# Output of a DFT surrogate for materials that may not exist (not calculations)

Formula  Space group  System  Functional  Specific surface energy [J m⁻²]
Ca6SiGeP4  I-4m2  (101) surface  ML-r²SCAN+rVV10  0.91
Ti2VFe3  P4/mmm  (101) surface  ML-r²SCAN  2.51
ScMnAl2  #225  (110)-oriented surface  ML-r²SCAN  1.34
TbMgPdAg  #216  (110)-oriented surface  ML-r²SCAN  1.03
Cr3VMo3Ru  #47  (001)-oriented surface  ML-r²SCAN  2.74
MnAlCr4Ni18  #162  (10-10)-oriented surface  ML-r²SCAN  2.48
Sc2NbN3  #139  (100)-oriented surface  ML-r²SCAN  1.41
ZrTe2Se  P21/m  (10-2) surface  ML-r²SCAN+D4  0.19
FeNiSi  #62  (001)-oriented surface  ML-r²SCAN  2.19
Co3MoRh6Se4S12  #1  (-111)-oriented surface  ML-r²SCAN+rVV10  1.15
Sr4Zr3TiSe12  P21  (110) surface  ML-r²SCAN  0.44
CdFeCrO4  #74  (100)-oriented surface  ML-r²SCAN+U  1.31
Ba3W2O9  #167  (10-14)-oriented surface  ML-r²SCAN  0.54
HfAg2Sr2  I4/mmm  (116) surface  ML-r²SCAN+rVV10  0.84
KSrBP2O8  #9  (11-1)-oriented surface  ML-r²SCAN  0.62
CsNpS3  #221  (111)-oriented surface  ML-r²SCAN  0.36
Na2SiTeSe2  Cmc21  (110) surface  ML-r²SCAN+rVV10  0.31
PbN2S2  #19  (101)-oriented surface  ML-r²SCAN  0.15
ThPd3Mg4  #99  (103)-oriented surface  ML-r²SCAN  1.08
HCl (hydrogen chloride)  #141  (001)-oriented surface  ML-r²SCAN+rVV10  0.10
NaMgBr2Cl  #62  (001)-oriented surface  ML-r²SCAN+rVV10  0.32
Sc6Pt2O  P21/c  (10-4) surface  ML-r²SCAN  1.47
La4PtP2  #164  (0001)-oriented surface  ML-r²SCAN+rVV10  0.66
ScRu4Ge3  #229  (110)-oriented surface  ML-r²SCAN  1.78